Surrogate-model predictions

1. monoclinic gallia, Mg-Ca pair (Mg_Ga–Ca_Ga): ML-DFT-HSE06 E_b for Ca_Ga⁻¹ + Mg_Ga⁻¹ -> (Ca_Ga–Mg_Ga)⁻² (positive = bound) -0.47 eV